Surrogate-model predictions

Crystal  Method  Remark  Work of separation [J/m²]
PrMg(100) (Pm-3m) grown on NbAs(001) (I41md)  ML-r²SCAN+rVV10  -  2.88
Ti(10-10) (P63/mmc) grown on TaAs(001) (I41md)  ML-r²SCAN+rVV10  -  4.88
YRh2(100) (Fd-3m) grown on YGe3(010) (Cmcm)  ML-r²SCAN+rVV10  -  3.42
HgPo(100) (Fm-3m) grown on HfMo2(100) (Fd-3m)  ML-r²SCAN+rVV10  -  3.09
RbHoS2(0001) (R-3m) grown on BaMoO4(101) (I41/a)  ML-r²SCAN+rVV10  -  0.66
V8N(100) (P42/mnm) grown on Ag2SeO4(011) (Fddd)  ML-r²SCAN+rVV10  this method failed a lab check: work of separation  4.63
Pm-3m ScPt(110) on Fm-3m Mg2Sn(111)  ML-r²SCAN+rVV10  this method failed a lab check: work of separation  1.38
KZnF3(100) (Pm-3m) grown on KMgF3(100) (Pm-3m)  ML-r²SCAN+rVV10  -  1.38
Ba2PbO4(110) (I4/mmm) grown on CrSi2(10-10) (P6222)  ML-r²SCAN+rVV10  -  2.97
film of Pb(111) on Ti-ended Ti2SnC(0001)  ML-r²SCAN+rVV10  this method has passed no lab check, and failed one on pairs that react  2.62
film of NiAl(110) on V-ended V2AlC(0001)  ML-r²SCAN+rVV10  this method has passed no lab check, and failed one on pairs that react  4.42
Tc(0001) (P63/mmc) grown on RbCaF3(100) (Pm-3m)  ML-r²SCAN+rVV10  this method failed a lab check: work of separation  0.65
Pm-3m HfIr3(110) on R-3m Sr2NI(0001)  ML-r²SCAN+rVV10  this method failed a lab check: work of separation  0.68
Ta2Se(001) (P4/nmm) grown on Mo(100) (Im-3m)  ML-r²SCAN+rVV10  -  1.95
ScRh3(111) (Pm-3m) grown on YbPd(111) (Pm-3m)  ML-r²SCAN+rVV10  -  2.96
Mo3Ge(100) (Pm-3n) grown on MoP2(010) (Cmc21)  ML-r²SCAN+rVV10  -  3.06